Surrogate-model predictions

Within ML-estimated r2SCAN+rVV10, a MoO2 (10-1) (P2_1/c)/WC (10-10) (P-6m2) junction is found to have a work of separation per unit area of 1.76 J/m².